Estimates for ideal, clean interfaces

{"compound": "rhombohedral LiPb(11-20) grown on rhombohedral Th3N4(0001)", "method": "ML-predicted r2SCAN+rVV10", "remark": "this method failed a lab check: work of separation", "work of separation [J/m²]": 0.98}
{"compound": "P63/mmc Zr2InN(0001) on Pm-3n V3Ge(111)", "method": "ML-predicted r2SCAN+rVV10", "work of separation [J/m²]": 4.09}
{"compound": "cubic ZrRu(100) grown on bcc Nb(110)", "method": "ML-predicted r2SCAN+rVV10", "work of separation [J/m²]": 5.1}
{"compound": "cubic MgPd(110) grown on bcc Ra(100)", "method": "ML-predicted r2SCAN+rVV10", "work of separation [J/m²]": 1.23}
{"compound": "tetragonal BaTe2(101) grown on tetragonal BiOI(001)", "method": "ML-predicted r2SCAN+rVV10", "work of separation [J/m²]": 0.27}
{"compound": "L12 HfIr3(111) grown on hcp Os(0001)", "method": "ML-predicted r2SCAN+rVV10", "work of separation [J/m²]": 6.51}
{"compound": "tetragonal Cr5B3(112) grown on β-FeSi2(110)", "method": "ML-predicted r2SCAN+rVV10", "remark": "this method failed a lab check: work of separation", "work of separation [J/m²]": 5.01}
{"compound": "P6/mmm ScB2(0001) on P4/nmm CaHCl(001)", "method": "ML-predicted r2SCAN+rVV10", "remark": "this method failed a lab check: work of separation", "work of separation [J/m²]": 0.59}
{"compound": "orthorhombic SiS2(010) grown on tetragonal SnF4(001)", "method": "ML-predicted r2SCAN+rVV10", "work of separation [J/m²]": 0.23}
{"compound": "WC-type MoP(10-11) grown on monoclinic HgCdO2(100)", "method": "ML-predicted r2SCAN+rVV10", "remark": "this method failed a lab check: work of separation", "work of separation [J/m²]": 2.09}
{"compound": "cubic RbCl(100) grown on cubic ZnS(100)", "method": "ML-predicted r2SCAN+rVV10", "work of separation [J/m²]": 0.41}
{"compound": "cubic LaTe(100) grown on cubic YSe(100)", "method": "ML-predicted r2SCAN+rVV10", "work of separation [J/m²]": 0.58}